At the ML-r2SCAN+rVV10 level, amorphous Al59Y41 oxynitride with 28% N (remark: a learned potential made the glass) shows an average cation coordination number of 5.0.
According to ML-r²SCAN, WIn2Ba3O9 (P-3m1) has an estimated band gap volume deformation potential of 2.0 eV.
According to ML-r2SCAN+rVV10 shifted to the HSE06 gap, Cd3F8O10H2 (C2/m) has an energy at which direct absorption first reaches 1 per micrometre of 4.0 eV.
At the ML-r²SCAN level, ZrAlRu2Ge2 (P4mm) shows an elastic constant C13 of 113 GPa.